- La3AgAl2 (P4/mmm): ML-r2SCAN bulk elastic modulus 51.0 GPa